junction between β-(Al0.375Ga0.625)2O3 and β-Al0.5In0.25Ga1.25O3 grown on β-Al1.25In0.25Ga0.5O3(001) | an ML model of a dielectric-dependent hybrid + spin-orbit coupling (remark: this method failed a lab check) | conduction band lineup (second layer measured from the first layer): -0.5 eV
junction between β-Al0.5In0.25Ga1.25O3 and β-AlGaO3 grown on β-Al0.25Ga1.75O3(010) | an ML model of a dielectric-dependent hybrid + spin-orbit coupling (remark: this method failed a lab check) | conduction band lineup (second layer measured from the first layer): 0.9 eV
SrHfO3/KNbO3 on Ba0.5Sr0.5ZrO3(001) | an ML model of a dielectric-dependent hybrid + spin-orbit coupling (remark: this method failed a lab check) | conduction band lineup (second layer measured from the first layer): -3.0 eV
junction between LaGaO3 and Sr0.5Pb0.5HfO3 grown on KTaO3(001) | an ML model of a dielectric-dependent hybrid + spin-orbit coupling (remark: this method failed a lab check) | conduction band lineup (second layer measured from the first layer): -0.9 eV
junction between KTaO3 and LaAl0.5Y0.5O3 grown on GdScO3(001) | an ML model of a dielectric-dependent hybrid + spin-orbit coupling (remark: this method failed a lab check) | conduction band lineup (second layer measured from the first layer): 3.0 eV
β-Al0.25In0.5Ga1.25O3/β-In0.25Ga1.75O3 on β-Al0.5In0.5GaO3(−201) | an ML model of a dielectric-dependent hybrid + spin-orbit coupling (remark: this method failed a lab check) | conduction band lineup (second layer measured from the first layer): -0.1 eV
junction between BaSn0.5Ti0.5O3 and SrZr0.75Sn0.25O3 grown on AgNbO3(001) | an ML model of a dielectric-dependent hybrid + spin-orbit coupling (remark: this method failed a lab check) | conduction band lineup (second layer measured from the first layer): 1.1 eV
junction between KTa0.5Nb0.5O3 and BaTiO3 grown on KNbO3(001) | an ML model of a dielectric-dependent hybrid + spin-orbit coupling (remark: this method failed a lab check) | conduction band lineup (second layer measured from the first layer): 0.2 eV
junction between Y0.5Bi0.5LuO3 and KNbO3 grown on Y0.5Bi0.5LuO3(001) | an ML model of a dielectric-dependent hybrid + spin-orbit coupling (remark: this method failed a lab check) | conduction band lineup (second layer measured from the first layer): -2.1 eV
junction between LaAlO3 and AgSbO3 grown on LSAT(001) | an ML model of a dielectric-dependent hybrid + spin-orbit coupling (remark: this method failed a lab check) | conduction band lineup (second layer measured from the first layer): -3.7 eV
CaSnO3/NaSbO3 on Ba0.5Pb0.5TiO3(001) | an ML model of a dielectric-dependent hybrid + spin-orbit coupling (remark: this method failed a lab check) | conduction band lineup (second layer measured from the first layer): -2.0 eV
β-Al1.5In0.5O3/β-AlGaO3 on β-Al0.25Ga1.75O3(−201) | an ML model of a dielectric-dependent hybrid + spin-orbit coupling (remark: this method failed a lab check) | conduction band lineup (second layer measured from the first layer): -0.1 eV